GaSb/MgSe heterojunction, strained to GaSb (110) / ML-HSE06 + spin-orbit coupling (remark: this method failed a lab check) / valence-band offset (GaSb minus MgSe): 2.39 eV